ML-DD-RSH-CAM gives O vacancy in Ag3AuIn2(SO4)6 [C2/m] (remark: further charges may be stable) an ε(+1/0) − E_v of 1.62 eV.

ML-r2SCAN, quasi-harmonic to first order predicts that Cu₂O₂F [No. 15] has an average linear CTE at 300 K (r2SCAN) of 8.8 ppm/K.

ML-r²SCAN gives the VSi₂–c-BN(001) interface a γ_int of 4.16 J/m².

ML-r2SCAN+rVV10 with HSE06 band edges predicts that monolayer PbI₂/W(110) (remark: this method failed a lab check) has an electron barrier height of 1.06 eV.

ML-r2SCAN+rVV10 predicts that a-Si₀.₆Mg₀.₃₄Y₀.₀₆O₀.₅₉N₀.₆₉₃ (remark: a learned potential made the glass) has a ΔE_f of -2.00 eV per atom.

ML-r²SCAN predicts that V2Mo8Al [C2/m] has a formation enthalpy of -0.08 eV per atom.

ML-PBEsol + SOC predicts that Sc₂GeTe [No. 166] has a ρ(300 K) of 23.6 μΩ cm.

ML-r²SCAN predicts that BaSr₇Y₄ [No. 8] has a plasma frequency of 1.19 eV.